Estimated by a model fitted to DFT

ML-predicted HSE gives In on Al's site next to Li on Al's site in wurtzite AlN (P63mc) an association energy for neutral defects (> 0 is attractive) of 0.08 eV.